Task: estimate the ML-r2SCAN+rVV10 with HSE06 band edges result for an IrGe<sub>4</sub> (0001) contact on cubic CdSe (110) (remark: this method failed a lab check).
Answer: n-type Schottky barrier height -0.02 eV

Q: What does ML-r2SCAN+rVV10 with HSE06 band edges give for a ScNi<sub>2</sub> (100) contact on MgF<sub>2</sub> (100) (remark: this method failed a lab check)?
A: The n-type Schottky barrier height is 2.10 eV.

Q: What does ML-r2SCAN+rVV10 with HSE06 band edges give for Imm2 Cu2GeTe3(101) on Pnma GdGaO3(001) (remark: this method failed a lab check; 4f levels left out)?
A: The n-type Schottky barrier height is 2.52 eV.

Q: What does ML-r2SCAN+rVV10 with HSE06 band edges give for a Nb<sub>3</sub>Se<sub>4</sub> (11-20) contact on CuAlTe<sub>2</sub> (001) (remark: this method failed a lab check)?
A: The n-type Schottky barrier height is 1.41 eV.

Task: estimate the ML-r2SCAN+rVV10 with HSE06 band edges result for an AlB<sub>2</sub> (0001) contact on BaHCl (001) (remark: this method failed a lab check).
Answer: n-type Schottky barrier height 3.04 eV

Task: estimate the ML-r2SCAN+rVV10 with HSE06 band edges result for a TaN (10-10) (P-6m2) contact on Ge (100), lattice match 3 (remark: this method failed a lab check).
Answer: n-type Schottky barrier height 0.63 eV

Q: What does ML-r2SCAN+rVV10 with HSE06 band edges give for P6/mmm LaCu2(10-10) on F-43m ZnSe(111)A (remark: this method failed a lab check)?
A: The n-type Schottky barrier height is 0.75 eV.

Task: estimate the ML-r2SCAN+rVV10 with HSE06 band edges result for an Al (110) contact on Ba<sub>3</sub>TiS<sub>5</sub> (001) (remark: this method failed a lab check).
Answer: n-type Schottky barrier height 0.46 eV

Q: What does ML-r2SCAN+rVV10 with HSE06 band edges give for a FeAl<sub>6</sub> (111) contact on BaMg<sub>2</sub>P<sub>2</sub> (0001) (remark: this method failed a lab check)?
A: The n-type Schottky barrier height is 0.31 eV.

Q: What does ML-r2SCAN+rVV10 with HSE06 band edges give for P63/mmc NbSe2(0001) on P-3m1 CaZn2As2(0001) (remark: this method failed a lab check)?
A: The n-type Schottky barrier height is 1.33 eV.

Task: estimate the ML-r2SCAN+rVV10 with HSE06 band edges result for P4/nmm PaAs2(001) on R3c BiAlO3(11-20) (remark: this method failed a lab check).
Answer: n-type Schottky barrier height 0.71 eV

Q: What does ML-r2SCAN+rVV10 with HSE06 band edges give for an YGe<sub>3</sub> (001) contact on CaGa<sub>2</sub>As<sub>2</sub> (11-20) (remark: this method failed a lab check)?
A: The n-type Schottky barrier height is 0.85 eV.

Q: What does ML-r2SCAN+rVV10 with HSE06 band edges give for a Ti (0001) contact on AlTaO<sub>4</sub> (010) (remark: this method failed a lab check)?
A: The n-type Schottky barrier height is 0.50 eV.

Q: What does ML-r2SCAN+rVV10 with HSE06 band edges give for a LaMg<sub>3</sub> (111) contact on trigonal La<sub>2</sub>O<sub>3</sub> (0001) (remark: this method failed a lab check)?
A: The n-type Schottky barrier height is 1.06 eV.

Task: estimate the ML-r2SCAN+rVV10 with HSE06 band edges result for a PtSe<sub>2</sub> (0001) contact on TiPtGe (110) (remark: this method failed a lab check).
Answer: n-type Schottky barrier height 0.94 eV

Q: What does ML-r2SCAN+rVV10 with HSE06 band edges give for I4/mcm Mo2B(101) on P21/c ZrO2(110) (remark: this method failed a lab check)?
A: The n-type Schottky barrier height is 1.42 eV.